Estimates from a network trained on simulations for materials that may not exist

LaPd3 in contact with ZnO(000-1); ML-r²SCAN with HSE06 band edges (remark: this method failed a lab check); electron barrier: -0.02 eV
K2Li9Ge3Se9S3 in P21/c; ML-r²SCAN+rVV10; shear modulus: 12.1 GPa
(100)-oriented KSr2IO6 surface in P21/c, from the bulk band edges; ML-r2SCAN; ionization potential: 4.94 eV
Nb2Co2AlBi in P-3; ML-r2SCAN; shear modulus: 76 GPa
Rb3NbS2Se2 in Fmm2; ML-r²SCAN+rVV10; mean electron mass: 1.26 electron masses
Rb2MnAs2 in Ibam; ML-r2SCAN; shear modulus: 7.6 GPa
Cu3Cr4(PO4)6 in P-1, O vacancy (VO), in the growth limit that most favours this defect; ML-r²SCAN with HSE06 band edges (remark: further charges may be stable); formation energy with Fermi level in mid gap: 1.99 eV
BaBr2 in Fm-3m, (331) surface, from the bulk band edges; ML-r²SCAN+rVV10; ionization potential: 6.67 eV
Na0.86Mg0.14O0.57 glass; ML-r²SCAN+rVV10 (remark: a learned potential made the glass); density: 2.82 g/cm³
rhombohedral Bi3Se4(0001)/monoclinic Y2SiO5(10-1) interface; ML-r²SCAN+rVV10 (remark: this method failed a lab check); work of separation: 0.39 J/m²
delafossite PdCrO2; ML-r²SCAN+U; shear modulus: 73 GPa
amorphous SiO2/HfO2 with an oxide layer of 75% Na and 25% B; ML-r2SCAN (remark: a learned potential made the glass; this method failed a lab check; the HfO2 is largely crystalline); threshold shift: -1.374 V
Ca solute in Al at 650 K; ML-r2SCAN; free energy of segregation to grain boundaries: -1.08 eV
Li3AlV4C4O15 in P-43m; ML-HSE06; estimated band gap: 2.86 eV
CaMoO4(112) with a Rh(001) overlayer; ML-r²SCAN+rVV10 with HSE06 band edges; electron barrier: 1.05 eV
Sr3Ga3Si2TaO14 in P321; ML-HSE06; estimated band gap: 5.86 eV
cubic ScRh3(100) on a rhombohedral MnTiO3(10-14) substrate; ML-r²SCAN+rVV10 with HSE06 band edges (remark: this method failed a lab check); electron barrier: 1.09 eV
bilayer VO(OH)2; ML-r²SCAN+rVV10 (remark: this method failed a lab check); work of separation: 0.933 J/m²
(010)-oriented Cu2ZnGeTe2Se2 surface in Pmn21; ML-r2SCAN; ionization potential: 4.80 eV
C2H10F10N2Np2 in C2/c; ML-r²SCAN+rVV10; shear modulus: 23.7 GPa
(110)-oriented Na3PO4 surface in Pmn21; ML-r2SCAN; ionization potential: 4.65 eV
Si0.61Ta0.3Mg0.09OxNy glass (N/(N+O) = 0.33); an ML model of a learned potential; density: 4.42 g/cm³
La2Sc2SnSiO in Pmm2, (001) surface; ML-r2SCAN; surface energy: 0.60 J/m²
SiBS in P-1; ML-r²SCAN+rVV10; mean lattice thermal conductivity with one isotope of each element at 300 K by the Boltzmann equation in r2SCAN: 57 W/(m K)
(001)-oriented Ni2Fe4Zn surface in I4/mmm; ML-r2SCAN; work function: 4.23 eV
AlF3(11−20) with a Cd(0001) overlayer; ML-r²SCAN+rVV10 with HSE06 band edges; electron barrier: 1.11 eV
FeTa2Se6 in C2/m; ML-r²SCAN+rVV10, from the Fermi surface; mean plasma frequency: 1.60 eV
Lu2HgSiO6 in P21/c; ML-r²SCAN+rVV10; energy of formation: -2.94 eV per atom
K-terminated KMgF3(001) with a Zn(0001) overlayer; ML-r²SCAN+rVV10 with HSE06 band edges; electron barrier: 4.86 eV
(001)-oriented La3Ni4Si4 surface in Immm; ML-r2SCAN; work function: 2.16 eV
cubic NiSi2(110) on a cubic LiZnP(110) substrate; ML-r²SCAN+rVV10 with HSE06 band edges (remark: this method failed a lab check); electron barrier: 0.81 eV
Al75N9Zr16 glass (mass density 2.129 g cm⁻³); ML-r²SCAN+rVV10 (remark: a learned potential made the glass); formation energy: -0.20 eV/atom